interface between crystalline NbTiN₂ and a-Al₂O₃, with 4.5 interfacial O atoms per nm² by ML-r2SCAN meta-GGA (remark: a learned potential made the glass; this method failed a lab check) -> Φ_m,eff 5.30 eV
interface between crystalline Ru₃Al and a-HfO₂, with 2 interfacial O atoms per nm² by ML-r2SCAN meta-GGA (remark: a learned potential made the glass; this method failed a lab check) -> Φ_m,eff 4.55 eV
interface between Sr₃W and a-HfO₂ by ML-r2SCAN meta-GGA (remark: a learned potential made the glass; this method failed a lab check) -> Φ_m,eff 3.25 eV
interface between AlRh and a-ZrO₂ by ML-r2SCAN meta-GGA (remark: a learned potential made the glass; this method failed a lab check) -> Φ_m,eff 4.07 eV